VCrCoGeO8 [P-1] by ML-r2SCAN → m*_DOS,h 4 m₀
TlRh(NO3)2 [C222] by ML-r2SCAN → electron effective mass along the c axis 5 m₀